Estimates, from a fitted model

# ML-estimated Debye θ [K]; ML-estimated highest zone-center phonon frequency [cm⁻¹]; ML-estimated formation enthalpy [eV/atom]; ML-estimated average volume per atom [Å³]; ML-estimated Young's modulus [GPa]
KCaSb (#62) is 221 206 -0.92 36.1 35.0
HfNbS (#229) is 325 358 -1.09 17.53 205
Nd4ScAg4Bi4Sb is 207 187 -0.79 26.7 85
CeTa2Si2C is 347 638 -0.70 16.66 241
Hf3SeSn2 is 261 225 -0.79 20.9 154
Cr3As7 is 393 314 -0.22 16.60 179
Ta5Sr2Al is 213 320 0.03 22.4 110
P0.8Ga0.2 (#166) is 404 478 -0.23 18.51 104